Predictions of a model fitted to DFT (not first-principles results).

ML-r2SCAN predicts that a neutral N vacancy in Cs2Hf(NO4)2 in C2/c (N-rich) has a defect formation energy of 3.43 eV.

ML-r2SCAN predicts that Ag alloyed with Se (T = 850 K) has a Gibbs free energy of grain boundary segregation of -0.30 eV.

ML-r²SCAN+rVV10 predicts that P42/mnm RuO2(110) on Fd-3m Si(100), fit 2 (remark: this method failed a lab check) has a W_sep of 3.14 J/m2.

ML-r2SCAN predicts that amorphous Ta53Ca14Fe19Si14 (remark: a learned potential made the glass) has a volumetric mass density of 10.56 g cm⁻³.